Approximate values: calculated results with some random noise added.

The approximate r2SCAN meta-GGA functional places the energy of segregation to the interface from within Al0.25Ga0.75As for Al0.25Ga0.75As on GaAs(001) with F incorporated interstitially at the interface (1.56×10¹⁴ per cm²) at about -0.01 eV.
For reference, the approximate r2SCAN+rVV10 with HSE06 band edges conduction-band offset (top layer minus the bottom layer) for the PtSSe/Mo0.25W0.75Se2 vdW heterojunction is about 0.21 eV.
[approximate r2SCAN+rVV10 with HSE06 band edges] The conduction-band offset (top layer minus the bottom layer) for InSe on WSi2N4 is -1.06 eV.
The approximate HSE06 hybrid DFT migration barrier for 3D diffusion for N diffusing interstitially in rutile GeO2 (No. 136, q = +1) is 0.9 eV.
At the approximate r2SCAN meta-GGA level, the vacancy formation energy (VFE) for Va_Al-mediated Mo_Al diffusion in fcc Al (No. 225) is 0.45 eV.
As for the HfN(100)–WS2 monolayer interface (remark: this method failed a lab check: a barrier's change between two contacts, against spectra), the electron barrier height with approximate r2SCAN+rVV10 with HSE06 band edges comes out at 0.28 eV.
